compound	space group	method	remark	highest Γ-point phonon frequency [1/cm]
monoclinic P2Pr3	C2/m	ML-DFT (r2SCAN)	without LO-TO splitting	254